Machine-learning estimates, not calculations

| Compound | Symmetry | Case | Method | Equilibrium binding energy at the conduction band's bottom [eV] |
|---|---|---|---|---|
| monoclinic HfO2 | P21/c | 1NN complex of Li on the Hf sublattice with Ca on the Hf sublattice | ML-estimated HSE06 | -1.05 |